Output of a DFT surrogate for materials that may not exist.

ML-HSE06 + SOC gives an AlAs0.5625P0.4375/Hg0.0625Mg0.9375S heterostructure, (001) orientation, at the in-plane lattice constant of Ge (remark: this method failed a lab check) a hole barrier from the first layer into the second of 1.8 eV.

ML-RPBE predicts that the (10-12) surface of TlBa2RhTa2O9 in P-3m1 has an adsorption energy of CH3 by RPBE of 0.4 eV.

ML-r2SCAN+D3 predicts that amorphous As32Ge21Ga22Se25 (remark: a learned potential made the glass) has a formation energy of -0.2 eV/atom.

ML-r2SCAN predicts that Ba3BeO9Ta2 in Cm has a hole mass of 2.7 m_e.

ML-r2SCAN+rVV10 predicts that BrCs6HfI11Mg in I4mm has a hole mass of 1.7 m_e.

ML-r2SCAN predicts that DyNbTe4 (001) in I4_1/a (remark: 4f levels left out) has an ionization potential of 5.4 eV.

ML-HSE06 gives O2PdSr in P2/m an electronic permittivity of 4.7.

ML-r2SCAN predicts that Rb3V3O8 in P-3m1 (temperature: 300) has a mean lattice thermal conductivity with one isotope of each element at 300 K by the Boltzmann equation in r2SCAN of 1.4 W/(m K).

ML-r2SCAN predicts that amorphous Ge73Si27 oxide (remark: a learned potential made the glass) has a static dielectric constant of 5.0.

ML-r2SCAN gives AsIrPd in P-62m a resistivity at 300 K of 42 μΩ cm.

ML-r2SCAN with HSE06 band edges gives O_i in Cd2SiO4 (cadmium orthosilicate) in C2/m (in the growth that favours it most) (remark: further charges may be stable) a formation energy with Fermi level in mid gap of 2.6 eV.

ML-HSE06 predicts that B_Si in CdCu2Se2SiTe2 in Fmm2 (remark: further charges may be stable) has a transition level above valence band (0/-1) of 0.0 eV.

ML-r2SCAN gives As2Ga2NPSi5 in R3m (at 300 K) an isotopically pure lattice thermal conductivity of 38 W/(m K).

ML-r2SCAN with HSE06's shift gives amorphous tellurium aluminum oxynitride (Al/(Te+Al) = 0.31, N/(N+O) = 0.49) (remark: a learned potential made the glass; this method failed a lab check) an estimated Tauc gap of 2.7 eV.

ML-HSE06 gives Ca2K3NpSe6 in C2/m an estimated band gap of 1.4 eV.

ML-r2SCAN predicts that largely disordered Ba3Ca on amorphous Al2O3 with 4.5 O/nm² between them (remark: a learned potential made the glass) has a unrelaxed work of separation of 2.6 J/m².